Surrogate-model predictions:

[ML-r²SCAN] Y₈Ge₅Sb (I-4, No. 82): density of states at the Fermi energy including spin-orbit interaction = 0.621 per eV per atom
[ML-r²SCAN+rVV10] Sn₂Nb₃FS₆ (P-3c1, No. 165): ρ = 5.06 g cm⁻³
[ML-r²SCAN+rVV10 with HSE06 band edges] Ca₃WO₆(001) contacted by Ti₅Al₂C₃(0001) (remark: this method failed a lab check): p-type Schottky barrier = 4.25 eV
[ML-r²SCAN+rVV10 shifted to the HSE06 gap] AlUSn₂S₆ (R3, No. 146): n at 589 nm = 3.46
[ML-r²SCAN] In2MnCaN4 (P2/m): maximum magnetic moment on an individual atom = 2.96 Bohr magnetons
[ML-r²SCAN+rVV10] Al₅As₃S₃ (Pna2₁, No. 33): ρ = 3.08 g cm⁻³
[ML-r²SCAN] amorphous B₁₄C₄Fe₈₂ (remark: a learned potential made the glass): average bond length = 2.488 Å
[ML-r²SCAN] VPt₇Si₂ (I4/mmm, No. 139): imaginary part of the interband dielectric function at 1.25 eV = 34.6
[ML-r²SCAN] Y6Hf2ZnCuAu3 (P4/mmm): imaginary part of the interband dielectric function at 3 eV = 8.9
[ML-r²SCAN] CaReH₉ (P6₃/mmc, No. 194): estimated minimum direct band gap = 4.06 eV
[ML-r²SCAN+rVV10] RbZnBi (P-6m2, No. 187): root mean square (RMS) electron velocity on the Fermi surface = 3.88 ×10⁵ m/s
[ML-r²SCAN] TiMnSmSn (F-43m, No. 216): R_min at the reflectivity dip = 42.5 %